| Compound | Space group | Case | Functional | Result |
|---|---|---|---|---|
| MgMn<sub>2</sub>P<sub>2</sub> | P-3m1, no. 164 | T = 300 K | ML-r²SCAN | isotopically pure lattice thermal conductivity 4.3 W/(m·K) |
| Na<sub>3</sub>B<sub>5</sub>O<sub>9</sub> | P2<sub>1</sub>2<sub>1</sub>2<sub>1</sub>, no. 19 | temperature: 300 | ML-r²SCAN | mean κ<sub>lat</sub> at room temperature with no phonon–isotope scattering (r2SCAN phonon BTE) 1.33 W/(m·K) |
| Ca2Ge | Pnma | - | ML-r²SCAN | mean κ<sub>lat</sub> at room temperature with no phonon–isotope scattering (r2SCAN phonon BTE) 1.82 W/(m·K) |
| Y<sub>2</sub>Si<sub>7</sub>O<sub>2</sub> | R-3m, no. 166 | - | ML-r²SCAN | mean κ<sub>lat</sub> at room temperature with no phonon–isotope scattering (r2SCAN phonon BTE) 18.0 W/(m·K) |
| Cs4CuSiTe6Ir | I-42d | temperature: 300 | ML-r²SCAN | mean κ<sub>lat</sub> at room temperature with no phonon–isotope scattering (r2SCAN phonon BTE) 0.33 W/(m·K) |
| PdBr2 | Pnnm | at 300 K | ML-r2SCAN+rVV10 | isotopically pure lattice thermal conductivity 2.05 W/(m·K) |
| AgZn<sub>2</sub>InS<sub>4</sub> | I-42m, no. 121 | T = 300 K | ML-r²SCAN | isotopically pure lattice thermal conductivity 3.9 W/(m·K) |
| Al<sub>4</sub>Sb<sub>3</sub>AsO<sub>16</sub> | P2<sub>1</sub>/c, no. 14 | - | ML-r²SCAN | mean κ<sub>lat</sub> at room temperature with no phonon–isotope scattering (r2SCAN phonon BTE) 23.2 W/(m·K) |
| C<sub>12</sub>H<sub>12</sub>IN<sub>3</sub>O | P-1, no. 2 | - | ML-r²SCAN | mean κ<sub>lat</sub> at room temperature with no phonon–isotope scattering (r2SCAN phonon BTE) 1.34 W/(m·K) |
| C<sub>5</sub>H<sub>10</sub>N<sub>2</sub>O<sub>8</sub>Zn | P-1, no. 2 | T = 300 K | ML-r²SCAN | isotopically pure lattice thermal conductivity 1.55 W/(m·K) |
| Na<sub>4</sub>ZnFeGe<sub>2</sub>S<sub>8</sub> | Amm2, no. 38 | T = 300 K | ML-r²SCAN | isotopically pure lattice thermal conductivity 1.04 W/(m·K) |
| MoFeO₄ | #141 | - | ML-r²SCAN | mean κ<sub>lat</sub> at room temperature with no phonon–isotope scattering (r2SCAN phonon BTE) 2.49 W/(m·K) |
| Cu3TaTe3S | R3m | - | ML-r²SCAN | mean κ<sub>lat</sub> at room temperature with no phonon–isotope scattering (r2SCAN phonon BTE) 5.0 W/(m·K) |
| Sc4Hf3O12 | P-1 | - | ML-r²SCAN | mean κ<sub>lat</sub> at room temperature with no phonon–isotope scattering (r2SCAN phonon BTE) 3.22 W/(m·K) |
| Mg3Zn2O5 | I4/mcm | at 300 K | ML-r²SCAN | isotopically pure lattice thermal conductivity 13.7 W/(m·K) |
| LiZnAsO<sub>4</sub> | Pna2<sub>1</sub>, no. 33 | T = 300 K | ML-r²SCAN | isotopically pure lattice thermal conductivity 6.7 W/(m·K) |
| FeRhO<sub>2</sub>(SO<sub>4</sub>) | P2/c, no. 13 | T = 300 K | ML-r2SCAN+U | isotopically pure lattice thermal conductivity 6.0 W/(m·K) |
| La<sub>2</sub>Ti<sub>3</sub>Cd<sub>2</sub>H<sub>4</sub>I<sub>2</sub>O<sub>12</sub> | P23, no. 195 | - | ML-r²SCAN | mean κ<sub>lat</sub> at room temperature with no phonon–isotope scattering (r2SCAN phonon BTE) 1.22 W/(m·K) |
| Ho2Lu4Ti6O21 | P-1 | at 300 K | ML-r²SCAN | isotopically pure lattice thermal conductivity 2.74 W/(m·K) |
| Ag<sub>2</sub>GaBO<sub>4</sub> | P-3m1, no. 164 | - | ML-r²SCAN | mean κ<sub>lat</sub> at room temperature with no phonon–isotope scattering (r2SCAN phonon BTE) 14.9 W/(m·K) |
| Be<sub>2</sub>InSbN<sub>4</sub> | Pmn2<sub>1</sub>, no. 31 | - | ML-r²SCAN | mean κ<sub>lat</sub> at room temperature with no phonon–isotope scattering (r2SCAN phonon BTE) 15.7 W/(m·K) |
| lithium scandium oxide | P2<sub>1</sub>/c, no. 14 | T = 300 K | ML-r²SCAN | isotopically pure lattice thermal conductivity 8.0 W/(m·K) |
| RbThMg<sub>2</sub>Au<sub>5</sub>S<sub>7</sub> | P-3m1, no. 164 | T = 300 K | ML-r2SCAN+rVV10 | isotopically pure lattice thermal conductivity 1.12 W/(m·K) |
| ErBi<sub>2</sub>O<sub>4</sub>Cl | P4/mmm, no. 123 | T = 300 K | ML-r²SCAN | isotopically pure lattice thermal conductivity 6.7 W/(m·K) |
| Rb2Sn2Te3 | I213 | at 300 K | ML-r²SCAN | isotopically pure lattice thermal conductivity 0.263 W/(m·K) |
| Cs<sub>2</sub>Rb<sub>4</sub>TbNdTe<sub>4</sub>Se<sub>2</sub> | Pm, no. 6 | T = 300 K | ML-r²SCAN | isotopically pure lattice thermal conductivity 0.55 W/(m·K) |
| BeAl<sub>4</sub>SbAs<sub>3</sub>Te | Cm, no. 8 | T = 300 K | ML-r²SCAN | isotopically pure lattice thermal conductivity 36 W/(m·K) |
| CaZnOS | P63mc | - | ML-r²SCAN | mean κ<sub>lat</sub> at room temperature with no phonon–isotope scattering (r2SCAN phonon BTE) 7.0 W/(m·K) |
| Er<sub>3</sub>NBr<sub>6</sub> | P-1, no. 2 | T = 300 K | ML-r²SCAN | isotopically pure lattice thermal conductivity 0.62 W/(m·K) |
| AgCrTa<sub>2</sub>O<sub>7</sub> | P2/c, no. 13 | T = 300 K | ML-r2SCAN+U | isotopically pure lattice thermal conductivity 2.78 W/(m·K) |
| Ag<sub>2</sub>InGaSe<sub>4</sub> | I-4, no. 82 | T = 300 K | ML-r²SCAN | isotopically pure lattice thermal conductivity 0.64 W/(m·K) |
| Sn2P2Te6 | P21/c | - | ML-r2SCAN+rVV10 | mean κ<sub>lat</sub> at room temperature with no phonon–isotope scattering (r2SCAN phonon BTE) 0.40 W/(m·K) |